Estimates for ideal, clean interfaces

surrogate r2SCAN+rVV10 run on TiC (100) grown on TiSi (001) finished: work of separation = 2.34 J/m²
surrogate r2SCAN+rVV10 run on Ba2Nb5O9 (001) grown on ThSe (100) finished: work of separation = 2.09 J/m²
surrogate r2SCAN+rVV10 run on BaMoO3 (100) grown on WSi2 (101) finished: work of separation = 2.28 J/m²
surrogate r2SCAN+rVV10 run on BaPd (010) grown on NbBO4 (110) (remark: this method failed a lab check: work of separation) finished: work of separation = 1.07 J/m²
surrogate r2SCAN+rVV10 run on WC (11-20) grown on Cr3C (001) finished: work of separation = 6.49 J/m²
surrogate r2SCAN+rVV10 run on Cmcm Pd3S(001) on I-42d CaGeN2(100) (remark: this method failed a lab check: work of separation) finished: work of separation = 2.22 J/m²
surrogate r2SCAN+rVV10 run on Sr(111) on HfO2(110) (polar orthorhombic hafnia structure) (remark: this method failed a lab check: a work of adhesion's change between two substrates) finished: work of separation = 1.46 J/m²
surrogate r2SCAN+rVV10 run on InTe (111) grown on K3P (0001) (remark: this method failed a lab check: work of separation) finished: work of separation = 0.65 J/m²
surrogate r2SCAN+rVV10 run on VRh3 (110) grown on hexagonal NbN (10-11) finished: work of separation = 4.87 J/m²
surrogate r2SCAN+rVV10 run on HfIr3 (100) grown on Ti6Ge5 (010) finished: work of separation = 4.9 J/m²
surrogate r2SCAN+rVV10 run on Ce(111) on SiO2(101) (α-cristobalite structure) (remark: this method failed a lab check: a work of adhesion's change between two substrates) finished: work of separation = 0.6 J/m²
surrogate r2SCAN+rVV10 run on In (110) grown on MoSi2 (110) finished: work of separation = 1.63 J/m²
surrogate r2SCAN+rVV10 run on Ni (001)/ZrO2-terminated BaZrO3 (001) stack (remark: this method failed a lab check: a work of adhesion's change between two substrates) finished: work of separation = 1.65 J/m²
surrogate r2SCAN+rVV10 run on Nb3Si (100) grown on ZrSiSe (001) finished: work of separation = 1.8 J/m²
surrogate r2SCAN+rVV10 run on MgB2 (10-11) grown on VIr3 (111) finished: work of separation = 3.69 J/m²
surrogate r2SCAN+rVV10 run on Zr3Te (101) grown on Sc3InN (111) finished: work of separation = 2.4 J/m²